Estimates from a network trained on simulations (not first-principles results)

Q: What does ML-r2SCAN give for W$_3$Sn$_2$ (P4/mbm, no. 127)?
A: The resistivity ρ at 300 K is 62 uOhm cm.

Task: estimate the ML-r2SCAN result for Y$_4$ON$_3$ (I4/mmm, no. 139).
Answer: resistivity ρ at 300 K 15.3 uOhm cm

Task: estimate the ML-r2SCAN result for LaPdIn2 (Cmcm).
Answer: resistivity ρ at 300 K 58 uOhm cm

Q: What does ML-PBEsol+SOC give for SrRh2Cu3 (P-62m)?
A: The resistivity ρ at 300 K is 26.7 uOhm cm.